Estimates, from a fitted model

Columns: ML-estimated modulus of elasticity [GPa]; ML-estimated enthalpy of formation [eV/atom]; ML-estimated melting point [K]
Ti3Ir5 309, -0.77, 2252
BiCaInLa6S13 75, -1.99, 1625
LaLi2 [#227] 20.3, -0.02, 717
C0.3333Pd0.85Rh0.15Sn0.1667Zn0.1667 [#221] 123, -0.21, 1246
BiCuOSi 57, -0.71, 931
Ta0.81Ti0.19C 525, -0.81, 3832
Co2MoSi4 258, -0.40, 1660
Al3Ge2Nd2 121, -0.67, 1466
Er0.8Dy0.2 68, -0.09, 1619
Pt1.42Rh2.58 [#225] 318, -0.01, 2114
Si0.8Sn0.2 123, 0.02, 1224
SbTaRh 142, -0.41, 1709
Ti0.88W0.12C 485, -0.90, 3108
Ta2.62Ti5.38O0.02 75, -0.03, 1854
Ni0.98Cu0.02 214, -0.01, 1691
Y0.09Zr0.91O1.926 216, -3.80, 2406